formula & theory & remark & Schottky barrier to the conduction band [eV] \\
\hline
1L WSSe (Se side down) supported on Al(100) & ML-r2SCAN+rVV10 with HSE06 band edges & this method failed a lab check & 1.07 \\
1L PbI2 supported on TaC(100) & ML-r2SCAN+rVV10 with HSE06 band edges & this method failed a lab check & -0.49 \\
monolayer WSi2N4 on HfSiS & ML-r2SCAN+rVV10 with HSE06 band edges & this method failed a lab check & 1.84 \\
monolayer SnS2 on Cu(111) & ML-r2SCAN+rVV10 with HSE06 band edges & this method failed a lab check & 0.25 \\
1L WS2 supported on NbSe2 & ML-r2SCAN+rVV10 with HSE06 band edges & this method failed a lab check & 1.75 \\
monolayer SnS on Cd(0001) & ML-r2SCAN+rVV10 with HSE06 band edges & this method failed a lab check & 0.73 \\
1L MoSe2 supported on PdTe2 & ML-r2SCAN+rVV10 with HSE06 band edges & this method failed a lab check & 0.92 \\
1L GeSe supported on Cu(110) & ML-r2SCAN+rVV10 with HSE06 band edges & this method failed a lab check & 0.86 \\